Quick answer: O4 Re1 has a room-temperature ML-estimated C44 of 14.2 GPa.
The ML-estimated elastic constant C44 of elemental fluorine is 2.3 GPa (room temperature).